triclinic VZn$_{2}$SnSe$_{4}$O$_{2}$ in P$\bar{1}$
functional: ML-r2SCAN+U and HSE06
α$_{el}$: 32.2 Å³ per formula unit

PrRb2Cl5 in Pnma, no. 62
functional: ML-r2SCAN+rVV10 shifted to the HSE06 gap
n(589 nm): 1.75

triclinic ZrGa$_{2}$PoSeO$_{9}$ in P$\bar{1}$
functional: ML-HSE
estimated min. direct gap: 4.16 eV

triclinic Sr$_{2}$Ga$_{2}$FeCo$_{5}$As$_{6}$P$_{2}$ in P1
functional: ML-r²SCAN
logarithmic derivative of the magnetic moment with respect to volume: 2.47

tetragonal Zn$_{3}$Pd$_{12}$Sb in P4/mmm
functional: ML-r²SCAN
minimum Drude plasma frequency over polarization directions: 3.42 eV

triclinic Ni$_{4}$GeP$_{2}$O$_{12}$ in P$\bar{1}$
functional: ML-r2SCAN+U
estimated bandgap volume deformation potential α$_{V}$: -0.64 eV

monoclinic Ga$_{6}$AgSbAu$_{11}$ in Pm
functional: ML-r²SCAN
ħω_p (max): 5.74 eV

NbAlCa2S6 in P2_1/c, no. 14
functional: ML-r2SCAN shifted to the HSE06 gap
static refractive index n(0): 3.10

TlKCr2Br4 in I222
functional: ML-r2SCAN+SOC
r2SCAN+SOC band gap: 1.59 eV

Ca8Sb5Te in I-4
functional: ML-r2SCAN+rVV10
universal elastic anisotropy (A$_{U}$): 0.43

monoclinic scandium metaphosphate in Cc, for T = 300 K
functional: ML-r²SCAN
median relaxation time τ of the heat carriers: 2.74 ps

tetragonal Mn$_{12}$Nb$_{13}$O$_{40}$ in I$\bar{4}$
functional: ML-r2SCAN+U
T$_{D}$: 467 K